amorphous Si80B20 oxynitride with 55% N
functional: ML-r2SCAN with HSE06's shift
remark: a learned potential made the glass; this method failed a lab check
estimated Tauc gap: 4.94 eV

amorphous 66.3TeO2·19.4PbO·8.6La2O3·5.7Al2O3
functional: ML-r2SCAN with HSE06's shift
remark: a learned potential made the glass; this method failed a lab check
estimated Tauc gap: 3.66 eV

amorphous 75.4La2O3·24.6SiO2
functional: ML-r2SCAN with HSE06's shift
remark: a learned potential made the glass; this method failed a lab check
estimated Tauc gap: 5.14 eV

amorphous Ge5Si43Te52
functional: ML-r2SCAN with HSE06's shift
remark: a learned potential made the glass; this method failed a lab check
estimated Tauc gap: 1.09 eV

amorphous 37GeO2·23SnO2·22ZnO·18WO3
functional: ML-r2SCAN with HSE06's shift
remark: a learned potential made the glass; this method failed a lab check
estimated Tauc gap: 3.90 eV

amorphous 77.6HfO2·17.6Ta2O5·4.7SiO2
functional: ML-r2SCAN with HSE06's shift
remark: a learned potential made the glass; this method failed a lab check
estimated Tauc gap: 4.96 eV

amorphous Ag24Se27S49
functional: ML-r2SCAN with HSE06's shift
remark: a learned potential made the glass; this method failed a lab check
estimated Tauc gap: 0.90 eV

amorphous 68.6SiO2·16.3Li2O·15.1GeO2
functional: ML-r2SCAN with HSE06's shift
remark: a learned potential made the glass; this method failed a lab check
estimated Tauc gap: 5.74 eV

amorphous Si56Hf37Y7 oxide
functional: ML-r2SCAN with HSE06's shift
remark: a learned potential made the glass; this method failed a lab check
estimated Tauc gap: 6.13 eV

amorphous Ge27In5Ga7S61
functional: ML-r2SCAN with HSE06's shift
remark: a learned potential made the glass; this method failed a lab check
estimated Tauc gap: 2.01 eV

amorphous Si62Cu38 oxynitride with 22% N
functional: ML-r2SCAN with HSE06's shift
remark: a learned potential made the glass; this method failed a lab check
estimated Tauc gap: 4.04 eV

amorphous Nb18Ge24Te58
functional: ML-r2SCAN with HSE06's shift
remark: a learned potential made the glass; this method failed a lab check
estimated Tauc gap: 0.89 eV

amorphous 59.1ZrO2·13.6Ta2O5·27.3SiO2
functional: ML-r2SCAN with HSE06's shift
remark: a learned potential made the glass; this method failed a lab check
estimated Tauc gap: 5.05 eV

amorphous 38.8La2O3·23.3Y2O3·27.6HfO2·10.3Ta2O5
functional: ML-r2SCAN with HSE06's shift
remark: a learned potential made the glass; this method failed a lab check
estimated Tauc gap: 5.15 eV

amorphous Ca36B35Si29 oxynitride with 46% N
functional: ML-r2SCAN with HSE06's shift
remark: a learned potential made the glass; this method failed a lab check
estimated Tauc gap: 4.86 eV

amorphous 84.4SiO2·8.7La2O3·4.6Al2O3·2.3B2O3
functional: ML-r2SCAN with HSE06's shift
remark: a learned potential made the glass; this method failed a lab check
estimated Tauc gap: 6.64 eV

amorphous Sn25Ge7Sb3Se65
functional: ML-r2SCAN with HSE06's shift
remark: a learned potential made the glass; this method failed a lab check
estimated Tauc gap: 1.09 eV

amorphous 57.1SrO·23.6In2O3·19.3Al2O3
functional: ML-r2SCAN with HSE06's shift
remark: a learned potential made the glass; this method failed a lab check
estimated Tauc gap: 3.35 eV

amorphous Ta81La11Nb8 oxide
functional: ML-r2SCAN with HSE06's shift
remark: a learned potential made the glass; this method failed a lab check
estimated Tauc gap: 4.59 eV

amorphous 51.5B2O3·48.5MgO
functional: ML-r2SCAN with HSE06's shift
remark: a learned potential made the glass; this method failed a lab check
estimated Tauc gap: 6.92 eV

amorphous In62Al38 oxynitride with 50% N
functional: ML-r2SCAN with HSE06's shift
remark: a learned potential made the glass; this method failed a lab check
estimated Tauc gap: 2.13 eV

amorphous As55Sb18S27
functional: ML-r2SCAN with HSE06's shift
remark: a learned potential made the glass; this method failed a lab check
estimated Tauc gap: 0.93 eV

amorphous Ga10Sb3Te50S37
functional: ML-r2SCAN with HSE06's shift
remark: a learned potential made the glass; this method failed a lab check
estimated Tauc gap: 0.64 eV

amorphous 43.9La2O3·31.7WO3·24.5SrO
functional: ML-r2SCAN with HSE06's shift
remark: a learned potential made the glass; this method failed a lab check
estimated Tauc gap: 4.43 eV

amorphous Hf56Nb40Ta4 oxide
functional: ML-r2SCAN with HSE06's shift
remark: a learned potential made the glass; this method failed a lab check
estimated Tauc gap: 4.32 eV

amorphous Sb41S46Te13
functional: ML-r2SCAN with HSE06's shift
remark: a learned potential made the glass; this method failed a lab check
estimated Tauc gap: 1.30 eV

amorphous W0.64Y0.21Al0.15O1.789N0.447
functional: ML-r2SCAN with HSE06's shift
remark: a learned potential made the glass; this method failed a lab check
estimated Tauc gap: 3.62 eV

amorphous B58Si42 oxide
functional: ML-r2SCAN with HSE06's shift
remark: a learned potential made the glass; this method failed a lab check
estimated Tauc gap: 8.20 eV

amorphous Ti60P34K6 oxide
functional: ML-r2SCAN with HSE06's shift
remark: a learned potential made the glass; this method failed a lab check
estimated Tauc gap: 4.20 eV

amorphous Hf0.73Sr0.27O1.153N0.384
functional: ML-r2SCAN with HSE06's shift
remark: a learned potential made the glass; this method failed a lab check
estimated Tauc gap: 3.80 eV

amorphous Ba61Te39 oxide
functional: ML-r2SCAN with HSE06's shift
remark: a learned potential made the glass; this method failed a lab check
estimated Tauc gap: 3.78 eV

amorphous Co54Si46 oxide
functional: ML-r2SCAN with HSE06's shift
remark: a learned potential made the glass; this method failed a lab check
estimated Tauc gap: 4.22 eV